Estimated by a model fitted to DFT

In (101) coating on SrVO3 (110) (cubic perovskite type) / ML-estimated r2SCAN+rVV10 (remark: this method has passed no lab check, and failed one on pairs that react) / work of separation 0.65 J/m²
PtSe2 (0001) (P-3m1) on a ZnF2 (100) (P42/mnm) substrate / ML-estimated r2SCAN+rVV10 (remark: this method failed a lab check: work of separation) / work of separation 0.32 J/m²
Pd (111) coating on Al-ended Ti2AlN (0001) (211 MAX type) / ML-estimated r2SCAN+rVV10 (remark: this method has passed no lab check, and failed one on pairs that react) / work of separation 4.63 J/m²
Pt (100) (Fm-3m) on a NdGa2 (10-11) (P6/mmm) substrate / ML-estimated r2SCAN+rVV10 / work of separation 4.42 J/m²
Cs2SnCl6 (111) (Fm-3m) on a RbN3 (100) (I4/mcm) substrate / ML-estimated r2SCAN+rVV10 / work of separation 0.32 J/m²
CuAlTe2 (001) (I-42d) on a ZnTe (100) (F-43m) substrate / ML-estimated r2SCAN+rVV10 / work of separation 2.09 J/m²
P42/mnm RuO2(110) on F-43m TbNiSb(110) / ML-estimated r2SCAN+rVV10 (remark: this method failed a lab check: work of separation) / work of separation 2.94 J/m²
I4/m Zr5Te4(100) on P6/mmm VB2(10-11) / ML-estimated r2SCAN+rVV10 / work of separation 1.38 J/m²
NiAl (110) (Pm-3m) on a Pt2Si (100) (I4/mmm) substrate / ML-estimated r2SCAN+rVV10 / work of separation 3.65 J/m²
Ta2C (01-11) (P-3m1) on a CdS (100) (F-43m) substrate / ML-estimated r2SCAN+rVV10 (remark: this method failed a lab check: work of separation) / work of separation 2.41 J/m²
P63/mmc Pm(0001) on Fm-3m Au(100) / ML-estimated r2SCAN+rVV10 / work of separation 3.26 J/m²
TiH2 (101) (I4/mmm) on a NdS2 (100) (P21/c) substrate / ML-estimated r2SCAN+rVV10 (remark: this method failed a lab check: work of separation) / work of separation 0.98 J/m²
LaCuO3 (10-14) (R-3c) on a GaAs (110) (F-43m) substrate / ML-estimated r2SCAN+rVV10 (remark: this method failed a lab check: work of separation) / work of separation 1.97 J/m²
Pmmn Ag3Sn(001) on Pm-3m HfRu(110) / ML-estimated r2SCAN+rVV10 / work of separation 2.86 J/m²
Ca (111) coating on BaWO4 (101) (scheelite type) / ML-estimated r2SCAN+rVV10 (remark: this method failed a lab check: a work of adhesion's change between two substrates) / work of separation 0.77 J/m²
Ga (010) coating on CaMoO4 (112) (scheelite type) / ML-estimated r2SCAN+rVV10 (remark: this method failed a lab check: a work of adhesion's change between two substrates) / work of separation 0.62 J/m²
Sb (0001) coating on Al-ended Ti2AlN (0001) (211 MAX type) / ML-estimated r2SCAN+rVV10 (remark: this method has passed no lab check, and failed one on pairs that react) / work of separation 0.89 J/m²
Mo5Si3 (100) (I4/mcm) on a LaSe (100) (Fm-3m) substrate / ML-estimated r2SCAN+rVV10 / work of separation 2.32 J/m²
P6/mmm LaGa2(10-12) on P-3m1 CaMg2N2(0001) / ML-estimated r2SCAN+rVV10 (remark: this method failed a lab check: work of separation) / work of separation 1.23 J/m²
TaB2 (0001) (P6/mmm) on a Fe2B (001) (I4/mcm) substrate / ML-estimated r2SCAN+rVV10 / work of separation 5.88 J/m²
InSe (0001) (R3m) on a MgWO4 (010) (P2/c) substrate / ML-estimated r2SCAN+rVV10 / work of separation 0.27 J/m²
La2O3 (110) (Ia-3) on a BiInO3 (100) (Pna21) substrate / ML-estimated r2SCAN+rVV10 / work of separation 1.37 J/m²
Ni (100) (Fm-3m) on a TiGa3 (112) (I4/mmm) substrate / ML-estimated r2SCAN+rVV10 / work of separation 4 J/m²
Hf2Ge (112) (I4/mcm) on an ErMg (110) (Pm-3m) substrate / ML-estimated r2SCAN+rVV10 / work of separation 2.72 J/m²
Fd-3m LaRu2(111) on Fm-3m Al(100) / ML-estimated r2SCAN+rVV10 / work of separation 2.8 J/m²
Sn(100) on TiC(001) (rock salt structure) / ML-estimated r2SCAN+rVV10 (remark: this method has passed no lab check, and failed one on pairs that react) / work of separation 1.23 J/m²
ZrN (100) (Fm-3m) on a CoSn2 (110) (I4/mcm) substrate / ML-estimated r2SCAN+rVV10 / work of separation 1.48 J/m²
Mo3Ge (100) (Pm-3n) on a Zr2InN (10-10) (P63/mmc) substrate / ML-estimated r2SCAN+rVV10 / work of separation 2.64 J/m²
R3m KBrO3(11-20) on R-3c NaNO3(10-14) / ML-estimated r2SCAN+rVV10 / work of separation 0.37 J/m²
Pt3Sn(111) on Sr-ended SrVO3(001) (cubic perovskite structure) / ML-estimated r2SCAN+rVV10 (remark: this method has passed no lab check, and failed one on pairs that react) / work of separation 1.26 J/m²
P-3m1 Sc2C(0001) on P4mm BaTiO3(210) / ML-estimated r2SCAN+rVV10 (remark: this method failed a lab check: work of separation) / work of separation 2.57 J/m²
Fm-3m Ag(111) on P21 HfZrO4(102) [ferroelectric hafnia (210)] / ML-estimated r2SCAN+rVV10 (remark: this method failed a lab check: work of separation) / work of separation 0.88 J/m²